{"formula": "Lu₂Hf₂O₇", "sg": "Fd3̄m", "xc": "ML-DFT (r2SCAN)", "static k value": 43.0}